Machine-learning estimates.

ML-r²SCAN with HSE06 band edges run on CaBi2Ga4O10 (#146), missing Ga atom, growth conditions giving the lowest defect formation energy (remark: further charges may be stable) finished: formation energy (E_F = E_g/2) = 1.9 eV
ML-r²SCAN+rVV10 with HSE06 band edges run on Rb9In5As8 (Ccce), Er on In's site, in the growth that favours it most (remark: further charges may be stable) finished: formation energy (E_F = E_g/2) = 0.5 eV
an ML model of the study of a defect (r²SCAN+rVV10, against HSE06's band edges) run on Nd2MgSe4 (#227), Sn in an interstitial position (remark: further charges may be stable) finished: E_form (mid-gap Fermi level, growth conditions favoring the defect) = 1.1 eV
ML-r²SCAN with HSE06 band edges run on Bi2Si2O7 (#12), H in an interstitial position, growth conditions giving the lowest defect formation energy (remark: further charges may be stable) finished: formation energy (E_F = E_g/2) = 0.5 eV